Approximate values from a learned model for known or invented materials (not calculations):

With ML-r²SCAN, we obtain for orthorhombic La-Cu-Zn-Al compound LaCuZnAl2 in No. 44 an intraband plasma frequency of 5.11 eV. Calculations on cubic Co-Ni compound Co7Ni in No. 229 with ML-r²SCAN yield an intraband plasma frequency of 7.17 eV. Calculations on hexagonal Tb-Sc-Zr compound TbSc6Zr2 in No. 187 with ML-r²SCAN yield an intraband plasma frequency of 2.30 eV. Calculations on monoclinic La6ScP3S2 in No. 12 with ML-r2SCAN+rVV10 yield an intraband plasma frequency of 2.79 eV. With ML-r2SCAN, from the Fermi surface, we obtain for orthorhombic Zr-Nb-Be compound ZrNbBe2 in No. 38 a direction-averaged plasma frequency of 3.73 eV. With ML-r²SCAN, we obtain for orthorhombic Pt-Cu-Al compound Pt6CuAl5 in No. 71 an intraband plasma frequency of 6.16 eV. With ML-r²SCAN, we obtain for trigonal Ti-Pd-Ni-Al compound TiPdNiAl in No. 162 an intraband plasma frequency of 3.66 eV. With ML-r²SCAN, we obtain for rhombohedral Au-Ca-Al compound Au6CaAl8 in No. 148 an intraband plasma frequency of 4.63 eV. With ML-r²SCAN, we obtain for Ca2Rh3Sn5 in Cmc21 an intraband plasma frequency of 3.21 eV. Calculations on monoclinic La-Ru-Au compound La6RuAu2 in No. 14 with ML-r²SCAN yield an intraband plasma frequency of 1.71 eV. Calculations on orthorhombic Ti-Cr-Ni-Ru compound Ti2Cr6Ni3Ru in No. 55 with ML-r²SCAN yield an intraband plasma frequency of 2.33 eV. With ML-r2SCAN+rVV10, from the Fermi surface, we obtain for monoclinic Sr-Ti-Nb-Pt compound Sr2TiNbPt6 in No. 14 a direction-averaged plasma frequency of 2.62 eV.